ML estimates for materials that may not exist:

ML-r2SCAN+rVV10 predicts that monolayer WSe2 on Ru(0001) has an unrelaxed separation energy per unit area of 1.30 J/m². ML-r2SCAN+rVV10 predicts that monolayer α-In2Se3 (octahedral In down) on VN(100) has an unrelaxed separation energy per unit area of 0.75 J/m². ML-r2SCAN+rVV10 predicts that monolayer HfS2 supported on Mo(100) has an unrelaxed separation energy per unit area of 2.70 J/m². ML-r2SCAN+rVV10 gives monolayer WSSe (S side down) supported on Ti2CCl2 an unrelaxed separation energy per unit area of 0.29 J/m². ML-r2SCAN+rVV10 gives monolayer SnS on Ru(0001) an unrelaxed separation energy per unit area of 2.34 J/m². ML-r2SCAN+rVV10 predicts that monolayer MoSSe (S side down) supported on WSi2(110) has an unrelaxed separation energy per unit area of 1.08 J/m². ML-r2SCAN+rVV10 predicts that monolayer ZrS3 supported on TaSe2 has an unrelaxed separation energy per unit area of 0.28 J/m². ML-r2SCAN+rVV10 gives monolayer BiOBr supported on As(0001) an unrelaxed separation energy per unit area of 0.24 J/m².